Rough figures, taken from calculations and perturbed at random.

Property: energy relative to the main interface site (in place of Ga, in the second atomic layer of Al0.25Ga0.75As); system: Cd substituting for Al or Ga at the Al0.25Ga0.75As/GaAs(001) interface (at a coverage of 1.56 × 10¹⁴ atoms cm⁻²); approximate r2SCAN value: 0.01 eV.
In approximate r2SCAN, the energy relative to the main interface site (in place of Ge, in the second atomic layer of Si0.75Ge0.25) associated with Tl replacing Ge or Si at the interface between Si0.75Ge0.25 and the Si(110) substrate (at a coverage of 1.19 × 10¹⁴ atoms cm⁻²) (remark: the alloy is an ordered stand-in) is about 0.02 eV.
The short answer is that the approximate r2SCAN energy relative to the main interface site (in place of Ge, in the interior of Ge) for gallium occupying Ge or Si lattice sites at the interface of germanium on (001)-oriented silicon (at a coverage of 1.69 × 10¹⁴ atoms cm⁻²) is about -0.1 eV.
With exchange and correlation described by approximate r2SCAN, the energy relative to the main interface site (in place of Si, in the interior of Si) for Sn replacing Ge or Si at the interface between Si0.5Ge0.5 and the Si(001) substrate (at a coverage of 1.69 × 10¹⁴ atoms cm⁻²) (remark: the alloy is an ordered stand-in) is about 0.02 eV.
For O incorporated on the P sublattice at the In0.5Al0.5P-on-In0.5Ga0.5P(001) interface (at a coverage of 1.55 × 10¹⁴ atoms cm⁻²), approximate r2SCAN gives the energy relative to the main interface site (in place of P, in the first atomic layer of In0.5Ga0.5P) as 0.39 eV.
The energy relative to the main interface site (in place of Al, in the first atomic layer of AlAs) that approximate r2SCAN assigns to Mg substituting for Al or Ga at the AlAs/GaAs(001) interface (at a coverage of 1.56 × 10¹⁴ atoms cm⁻²) is about 0.06 eV.
